Machine-learned estimates follow: all values approximate what the named method would give, and none is a calculation or measurement. Some random noise has been added.

Using ML-predicted HSE06, we find that the pairing energy (isolated neutral defects minus neutral pair, positive if bound) for the Pd interstitial in the first coordination shell of an extra Cr atom between lattice sites in tetragonal SrTiO3 is 1.7 eV.
Next is the nearest-neighbour configuration of W substituting for Ge and interstitial N in germanium, where ML-predicted HSE06 puts the neutral binding energy (referenced to the two isolated neutral defects, positive if pairing is favoured) at about 2.5 eV.
Going by ML-predicted r2SCAN+rVV10, the relaxed separation work for In(101) on Al-ended LiAlO2(101) (γ-LiAlO2 structure) with 0.56 ML of B trapped beneath the film (remark: this method failed a lab check: a work of adhesion's change between two substrates) should be 1.01 J/m².
ML-predicted r2SCAN | the As_Si substitutional defect sitting between the Cr (bcc) film and the SiGe(001) surface (remark: an idealized interface) | segregation energy (final minus initial energy as the dopant leaves the semiconductor interior for the best interface site) | about -1.0 eV
We consider Pd(111) deposited over 4.2 atoms/nm² of Mg on Pt-ended delafossite-type PtCoO2(0001) (remark: not checked against measurements), for which the ML-predicted r2SCAN work of separation after relaxation is 2.9 J/m2.
Next is the As_Si substitutional defect adjacent to an interstitial Na atom in SiGe (remark: all defects neutral), where ML-predicted HSE06 puts the pair binding energy at 0.51 eV.
The ML-predicted r2SCAN+rVV10 data give the separation energy per unit area (after relaxation, impurity kept on the side that minimizes the energy) for the Co(0001)/corundum-type In2O3(11-20) junction incorporating Al at 0.18 monolayer coverage (remark: this method failed a lab check: a work of adhesion's change between two substrates) as 1.8 J/m2.
The value we adopt for the ML-predicted r2SCAN solute segregation energy (energy with the dopant at its preferred interface site less that with it in the semiconductor) of the H_i defect placed at the ZrSi-on-Ge(111) interface (remark: an idealized interface) is -1.0 eV.
Within the ML-predicted r2SCAN approximation, the work of separation after relaxation for the interface between Pd(111) and In2O3(11-20) (corundum structure) containing a sheet density of 3.3e14 F atoms per cm² (remark: not checked against measurements) takes the value 1.43 J/m2.
[ML-predicted HSE06] The binding energy (separated minus paired, all defects neutral) for the first-neighbour pair formed by a single W interstitial and vanadium on a host lattice site in Si (Fd-3m) is 1.8 eV.
In ML-predicted HSE06, the pair dissociation energy (energy needed to split the neutral pair into isolated neutral defects) associated with SiGe containing one Al atom in place of a host Si atom and N at an interstitial site as nearest neighbours is 1.12 eV.
For reference, the ML-predicted HSE06 neutral-interstitial binding energy for Si containing an interstitial Ru atom attached to a single SnV defect is 3.4 eV.
What does ML-predicted r2SCAN give for the interface segregation energy of substitutional Zn on the Si site at the interface between Sr and Si(110) (remark: an idealized interface)? -1.75 eV.
Result for an overlayer of Pt(001) on sinoite-type Si2N2O(110) with 0.92 ML of S at the buried interface (remark: this method failed its lab check), ML-predicted r2SCAN+rVV10 level, relaxed adhesion energy (work per area to split the interface, minimized over which surface keeps the impurity): about 1.0 J/m².
Using ML-predicted HSE06, we find that the neutral complex binding energy for the nearest-neighbour pair of the H-on-Se substitution and vanadium on the W sublattice in WSe2 (P63/mmc) is about 0.6 eV.
The table lists the ML-predicted HSE06 pairwise binding energy for a single C interstitial and vanadium on the Ge sublattice in adjacent positions in the SiGe, ordered as zinc blende (the real alloy is random) lattice (remark: all defects neutral) as about 2.81 eV.
In the ML-predicted r2SCAN description of the AuAl2/Si(001) interface with the Ru_i defect (remark: an idealized interface), the segregation energy (dopant energy at the best interface site minus that inside the semiconductor) is -2.66 eV.
The defect-pair binding energy that ML-predicted HSE06 assigns to the nearest-neighbour pair of one Br atom in place of a host As atom and the As monovacancy in AlAs (remark: all defects neutral) is 1.39 eV.
